Estimated by a model fitted to DFT

Compound, Symmetry, System, Method, Remark, Result
polar orthorhombic HfO2, -, nearest-neighbour pair of substitutional W on the Hf site and the Be_i defect, ML-estimated HSE06, -, neutral complex dissociation energy 0.64 eV
orthorhombic Si2N2O, -, 1NN complex of S on the N sublattice with the Be_Si substitutional defect, ML-predicted HSE06, -, binding energy associated with Be_Si(-2) + S_N(+1) → Be_Si–S_N(-1) 2.62 eV
cassiterite (SnO2), -, complex of C at an O site and a Cu atom at an interstitial site, estimated HSE06, shallow levels aren't counted, ε(+3/+1) − E_V 2.09 eV
CaF2, Fm-3m, nearest-neighbour configuration of an extra K atom between lattice sites and Al substituting for Ca, surrogate HSE06, -, charge-conserving binding energy for Al_Ca(+1) + K_i(+1) → Al_Ca–K_i(+2) 0.07 eV
α-quartz SiO2, -, first-neighbour pair formed by one Nb atom in place of a host Si atom and the As_Si substitutional defect, ML-HSE06, shallow levels aren't counted, transition level above valence band (-1/-2) 6.94 eV
wurtzite GaN, -, interstitial H atom directly beside one Cl atom in an interstitial position, estimated HSE06, shallow levels aren't counted, transition level below conduction band (+1/0) 1.37 eV
zinc-blende SiGe, F-43m, "N interstitial beside substitutional Mg on the Si sublattice, an ordered alloy", ML-estimated HSE06, -, charge-neutral pair binding energy 1.12 eV
c-BN, -, Hf substituting for B beside a C atom occupying a N site, ML-HSE06, -, binding energy (positive if they attract) (between neutral defects) 4.86 eV
cuprite Cu2O, -, interstitially diffusing Ti carrying total charge +3, surrogate r2SCAN, -, migration enthalpy 0.7 eV
baddeleyite (ZrO2), -, nearest-neighbour configuration of an interstitial Fe atom and the Y_Zr substitutional defect, surrogate HSE06, shallow levels aren't counted, +3/+2 level relative to the VBM 0.19 eV
WSe2, P63/mmc, "interstitially diffusing Mo in the +2 charge state, bulk 2H", ML-r2SCAN, -, migration barrier 1.45 eV
HfZrO4, Pc, "S on O's site next to a vacancy of Hf, an ordered alloy", ML-HSE06, shallow levels aren't counted, ε(+2/0) − E_V 2.27 eV